These calculated values have been blurred a little, so none is exact

Task: estimate the approximate HSE06 result for the first-neighbour pair formed by the Ti_Hf substitutional defect and substitutional Sr on the Hf site in monoclinic HfO2 (remark: the host may rearrange around Sr_Hf–Ti_Hf(0); the host may rearrange around Sr_Hf(0)).
Answer: binding energy for all-neutral constituents 0.92 eV